To the reader: each result here is what a machine-learned model estimates the named functional would give, not a calculation or measurement. Some random noise has been added.

For the cobalt(0001)/barium oxide (001) junction incorporating an amount of Zr equivalent to 0.20 ML (remark: this method failed a lab check: a work of adhesion's change between two substrates), ML-predicted r2SCAN+rVV10 gives the impurity-modified work of separation as 1.4 J m-2.
Note on titanium nitride (001)/hafnium monosilicide (111) with Cl at 1/2 monolayer coverage between film and substrate (remark: not checked against measurements): relaxed work of adhesion with ML-predicted DFT-r2SCAN is 0.4 J m-2.
With exchange and correlation described by ML-predicted DFT-r2SCAN, the work of separation (relaxed separated slabs minus the joined interface, per unit area, with the impurity on its preferred side) for the interface between nickel monoaluminide (110) and K-ended potassium magnesium fluoride (001) containing 8.5 F atoms per square nanometre (remark: not checked against measurements) is 0.3 J m-2.
As for niobium(110) in contact with hafnium silicate (101) across an interface containing B impurities at 1.3e15 cm⁻² (remark: this method failed a lab check: a work of adhesion's change between two substrates), the interfacial work of separation with ML-predicted r2SCAN+rVV10 comes out at 1.2 J m-2.
System: the lanthanum(111)/Hf-ended strontium hafnate (010) junction incorporating Cr at an areal density of 6.8 nm^-2 (remark: this method failed a lab check: a work of adhesion's change between two substrates); functional: ML-predicted r2SCAN+rVV10; relaxed work of adhesion: 1.3 J m-2.
Result for an interface holding Cr at 0.59 monolayer coverage between rhodium(111) and α-cristobalite-type silica(111) (remark: not checked against measurements), ML-predicted DFT-r2SCAN level, work of separation: about 1.89 J m-2.
Note that the ML-predicted r2SCAN+rVV10 interfacial work of separation for cobalt aluminide (110) on Hf-ended hafnium diboride (0001) with 8.2e14 atoms/cm² of O trapped beneath the film (remark: this method has passed no lab check, and failed one on pairs that react) is about 1.1 J m-2.
The ML-predicted DFT-r2SCAN film-substrate work of separation (including relaxation, with the impurity remaining on the surface where it is more stable) for cobalt(0001) deposited over an amount of B equivalent to 0.43 ML on ceria(111) (remark: not checked against measurements) is 2.4 J m-2.
The value we adopt for the ML-predicted r2SCAN+rVV10 work of separation (relaxed separated slabs minus the joined interface, per unit area, with the impurity on its preferred side) of the rhodium(001)-on-zinc gallate (001) interface carrying C at 1/3 monolayer coverage (remark: this method failed a lab check: a work of adhesion's change between two substrates) is 1.24 J m-2.
Q: What is the ML-predicted DFT-r2SCAN relaxed adhesion energy (work per area to split the interface, minimized over which surface keeps the impurity) for the ruthenium aluminide (110)/vanadium carbide (110) boundary decorated with 2.8e14 atoms/cm² of Cl (remark: not checked against measurements)? A: about 1.5 J m-2.
The ML-predicted r2SCAN+rVV10 value of the relaxed work of adhesion for the chromium(110)/β-silicon nitride-type silicon nitride (101̄0) interface after the addition of H at a dose of 9.1e14 cm^-2 (remark: this method failed its lab check) is about 2.1 J m-2.
The ML-predicted r2SCAN+rVV10 data give the work of separation (relaxed separated slabs minus the joined interface, per unit area, with the impurity on its preferred side) for the gold(001)/osmium dioxide (110) boundary decorated with 3.7 S atoms per square nanometre (remark: this method has passed no lab check, and failed one on pairs that react) as 1.02 J m-2.
In ML-predicted r2SCAN+rVV10, the separation energy per unit area (after relaxation, impurity kept on the side that minimizes the energy) associated with a layer of platinum(111) on a substrate of tungsten trioxide (010) with 5.4 Cl atoms per square nanometre sandwiched between them (remark: this method failed a lab check: a work of adhesion's change between two substrates) is about 0.4 J m-2.
For the Pt₃Sn(111)/indium tantalate (010) boundary decorated with B at 2.7 atoms per nm² (remark: not checked against measurements), the relaxed adhesion energy (work per area to split the interface, minimized over which surface keeps the impurity) expected from ML-predicted DFT-r2SCAN is 1.1 J m-2.
The ML-predicted r2SCAN+rVV10 result for the relaxed adhesion energy (work per area to split the interface, minimized over which surface keeps the impurity) of the rhodium(111)/PtCoO₂(112̄0) interface with 10.4 Mg atoms per square nanometre (remark: this method has passed no lab check, and failed one on pairs that react) is about 3.20 J m-2.
In ML-predicted r2SCAN+rVV10, the interfacial work of separation (both surfaces relaxed, impurity retained by the one that binds it more strongly) associated with rhenium(0001) on dimolybdenum nitride (001) with 3.3e14 S atoms per square centimetre trapped beneath the film (remark: this method has passed no lab check, and failed one on pairs that react) is 2.48 J m-2.
The interfacial work of separation (both surfaces relaxed, impurity retained by the one that binds it more strongly) that ML-predicted DFT-r2SCAN assigns to an interface holding 7.9 atoms of H per square nanometre between cobalt(0001) and magnesium gallate (001) (remark: not checked against measurements) is 0.4 J m-2.
The relaxed separation work (lower of the values for leaving the impurity on the film or on the substrate) obtained with ML-predicted DFT-r2SCAN for sodium(110)/strontium fluoride (111) with 2/3 ML of Mg between film and substrate (remark: not checked against measurements) is 0.5 J m-2.
